Crystal  Symmetry  Case  Functional  Remark  Result
Sc0.8Y0.2O1.5 gate dielectric on 1L-WSe2  -  -  ML-r2SCAN with hybrid band edges  a learned potential made the glass; this method failed a lab check  electron barrier 2.28 eV
amorphous Si86La14 oxide  -  -  ML-HSE06  a learned potential made the glass  predicted gap with tail states 5.92 eV
TiMg2In7  I4/mmm  (116) surface plane  ML-r2SCAN+rVV10  -  work function 4.05 eV
RbCa6Ga2N9  Cmcm  -  ML-r2SCAN  -  bulk modulus 82 GPa